Estimates, from a fitted model

For each compound: ML-estimated band gap [electron volts]; ML-estimated polycrystalline bulk modulus [gigapascals]; ML-estimated shear modulus G [GPa]; ML-estimated melting point [kelvin]
Sm0.84Fe0.16N: 0.92 142 71 1939
Na7SbAs2S8: 2.52 23.9 11 817
MnCrSiO6: 1.63 85 55 1363
Ga1.46Cu0.54S2.6: 2.36 60 30 1379
Cl6Hg3I9K6Sm: 2.75 14.2 6.1 694
Al4Cd5K3Lu3Te17: 1.81 22.3 12 1171
In0.02Ga0.98N: 3.18 197 110 2232
CeGa4NaO8: 3.70 111 43 1774
CFNaO3Zn: 6.05 69 29 1070
Al1.92Ga0.08GeO4F2: 6.91 154 100 1663
Bi0.1Cr1.9Se3: 0.66 63 35 1427
Cl6ReTe4: 1.28 16.7 9 577
Ag2Bi2Cs2In4S11: 1.76 36.4 18 1115
CaSrS0.8Se0.2F: 3.17 60 35 1722
Mn0.79Zn0.21Ga2Se4: 2.50 44.3 22 1265
HoSe4Tl: 1.24 38.6 19 1114
zinc chromate (ZnCrO4): 2.31 77 38 1098
Mn4O15Te: 1.49 23.6 15 553
Co2.75Al0.25O4: 1.64 223 80 1782
P21/c F4IOTe10: 1.34 24.4 13 657
Fd-3m Bi0.4Sb1.6O3: 3.02 38.4 24 1042
AlBaCl6Li: 7.52 23.5 11 816
AgGaO8Se2: 3.46 54 26 840
NaGaGe2.94Si0.06S8: 3.15 28.0 15 948